Estimates for ideal, clean interfaces

compound, functional, remark, result
Im-3m Fe(100) on R-3m NaYS2(10-14), surrogate r2SCAN+rVV10, this method failed a lab check: work of separation, work of separation per unit area 1.3 J/m2
tetragonal Ga2AsP(001) [zincblende (100)]/cubic CaO(100) stack, surrogate r2SCAN+rVV10, -, work of separation per unit area 0.85 J/m2
trigonal MgCl2(0001)/trigonal ThCu2P2(10-11) stack, surrogate r2SCAN+rVV10, -, work of separation per unit area 0.28 J/m2
F-43m NiMnSb(111) on P6/mmm YSi2(10-11), surrogate r2SCAN+rVV10, -, work of separation per unit area 2.45 J/m2
R-3m PdCoO2(01-12) on R32 Ni3S2(10-11), surrogate r2SCAN+rVV10, -, work of separation per unit area 1.26 J/m2
hexagonal LaCu2(0001)/hexagonal TaS2(0001) stack, surrogate r2SCAN+rVV10, -, work of separation per unit area 2.39 J/m2
P63/m Nb3Te4(10-10) on Pnma GeS(001), surrogate r2SCAN+rVV10, this method failed a lab check: work of separation, work of separation per unit area 0.9 J/m2
Pt3Sn(111)–HfSi2(101) interface, surrogate r2SCAN+rVV10, "this method has passed no lab check, and failed one on pairs that react", interface separation energy 3.35 J/m2